# A fitted model's guesses for real and hypothetical materials (not simulated directly)

ML-r2SCAN with HSE06 band edges predicts that Pt3In on GaN(0001) (remark: this method failed a lab check) has an electron barrier of 1.5 eV.

ML-r2SCAN with HSE06 band edges predicts that α-FeSi2 on 3C-SiC(001) (remark: this method failed a lab check) has an electron barrier of 0.4 eV.

ML-r2SCAN with HSE06 band edges predicts that CuS2 on AlN(000-1) (remark: this method failed a lab check) has an electron barrier of 3.5 eV.

ML-r2SCAN with HSE06 band edges gives the HfZn₂/AlGaN₂(0001) metal-semiconductor junction (remark: this method failed a lab check) an electron barrier of 0.9 eV.

ML-r2SCAN with HSE06 band edges predicts that NiAs2 on Si(110), with segregated Ir (remark: this method failed a lab check) has an electron barrier of 0.6 eV.

ML-r2SCAN with HSE06 band edges predicts that Nb4N5 on Si(111), with segregated Ag (remark: this method failed a lab check) has an electron barrier of 0.5 eV.

ML-r2SCAN with HSE06 band edges gives the ZrIr₂/β-Ga₂O₃(100) metal-semiconductor junction (remark: this method failed a lab check) an electron barrier of 0.3 eV.

ML-r2SCAN with HSE06 band edges predicts that the Y₅Ge₃/AlGaAs₂(110) metal-semiconductor junction (remark: this method failed a lab check) has an electron barrier of 0.7 eV.

ML-r2SCAN with HSE06 band edges predicts that Sc5Si3 on Si(111), with segregated Ga (remark: this method failed a lab check) has an electron barrier of 0.3 eV.

ML-r2SCAN with HSE06 band edges gives the Ti₂AlC/Si(110) metal-semiconductor junction (remark: this method failed a lab check) an electron barrier of 0.3 eV.

ML-r2SCAN with HSE06 band edges gives VIr on Si(001) (remark: this method failed a lab check) an electron barrier of 0.6 eV.

ML-r2SCAN with HSE06 band edges gives the YIn₃/ZnS(001) metal-semiconductor junction (remark: this method failed a lab check) an electron barrier of 0.8 eV.

ML-r2SCAN with HSE06 band edges gives the PdSn₄/ZnO(0001̄) metal-semiconductor junction (remark: this method failed a lab check) an electron barrier of 0.2 eV.

ML-r2SCAN with HSE06 band edges predicts that the YIr/Si(110) metal-semiconductor junction, with Te segregated at the interface (remark: this method failed a lab check) has an electron barrier of 0.3 eV.

ML-r2SCAN with HSE06 band edges gives TiSb on GaN(10-10) (remark: this method failed a lab check) an electron barrier of 0.4 eV.

ML-r2SCAN with HSE06 band edges predicts that the ZrPt₃/BeTe(001) metal-semiconductor junction (remark: this method failed a lab check) has an electron barrier of 1.9 eV.

ML-r2SCAN with HSE06 band edges predicts that ZrNi on GaN(0001) (remark: this method failed a lab check) has an electron barrier of 0.7 eV.

ML-r2SCAN with HSE06 band edges gives the ScRu/diamond(111) metal-semiconductor junction (remark: this method failed a lab check) an electron barrier of 4.2 eV.

ML-r2SCAN with HSE06 band edges predicts that the ScGa/InP(110) metal-semiconductor junction (remark: this method failed a lab check) has an electron barrier of 0.1 eV.

ML-r2SCAN with HSE06 band edges gives the ErS/BP(001) metal-semiconductor junction (remark: this method failed a lab check; 4f levels left out) an electron barrier of 1.3 eV.

ML-r2SCAN with HSE06 band edges predicts that the EuSi₂/InAlAs₂(110) metal-semiconductor junction (remark: this method failed a lab check) has an electron barrier of 0.4 eV.

ML-r2SCAN with HSE06 band edges gives the ScPd₃/CdS(0001) metal-semiconductor junction (remark: this method failed a lab check) an electron barrier of -0.1 eV.

ML-r2SCAN with HSE06 band edges predicts that the NiAs/InAs(100) metal-semiconductor junction (remark: this method failed a lab check) has an electron barrier of -0.3 eV.

ML-r2SCAN with HSE06 band edges gives VNi2Ga on H-terminated diamond(111) (remark: this method failed a lab check) an electron barrier of 4.8 eV.